CsK3YB3W8O32 (space group P-1) by ML-r2SCAN (remark: without LO-TO splitting) => top optical phonon 1182 cm-1
SrCaTbBiO6 (space group P-1) by ML-r2SCANh (remark: without LO-TO splitting) => top optical phonon 672 cm-1
RaSr2Ce3O9 (space group I2_12_12_1) by ML-r2SCAN (remark: without LO-TO splitting) => top optical phonon 630 cm-1
SbS (space group P-3m1) by ML-r2SCAN+rVV10 (remark: without LO-TO splitting) => top optical phonon 283 cm-1
Rb2AgBiCl6 (space group P2) by ML-r2SCAN+rVV10 (remark: without LO-TO splitting) => top optical phonon 266 cm-1
Mn2Ti3SnO12 (space group Cmmm) by ML-r2SCAN+U (remark: without LO-TO splitting) => top optical phonon 814 cm-1
Cd4Sc2S6O25 (space group P-3) by ML-r2SCAN (remark: without LO-TO splitting) => top optical phonon 1269 cm-1
CaMg3Ta2N6 (space group C2/m) by ML-r2SCAN (remark: without LO-TO splitting) => top optical phonon 728 cm-1
Cs3Li3Mn2P2F8 (space group Pba2) by ML-r2SCAN (remark: without LO-TO splitting) => top optical phonon 649 cm-1
CuFe2(V2O7)2 (space group P21/c) by ML-r2SCAN+U (remark: without LO-TO splitting) => top optical phonon 1003 cm-1
Ag3VSe4 (space group P-43m) by ML-r2SCAN+rVV10 (remark: without LO-TO splitting) => top optical phonon 308 cm-1
Zr2NpPt4Sb4 (space group I-42m) by ML-r2SCAN (remark: without LO-TO splitting) => top optical phonon 214 cm-1
Rb2Al2Ti3O10 (space group P-1) by ML-r2SCAN (remark: without LO-TO splitting) => top optical phonon 934 cm-1
Cs2(N3)Br (space group P222_1) by ML-r2SCAN (remark: without LO-TO splitting) => top optical phonon 2073 cm-1
CsHoSe2 (space group Cmcm) by ML-r2SCAN+rVV10 (remark: without LO-TO splitting) => top optical phonon 187 cm-1
Tl3Cu9Si10Se8 (space group P2/m) by ML-r2SCAN (remark: without LO-TO splitting) => top optical phonon 485 cm-1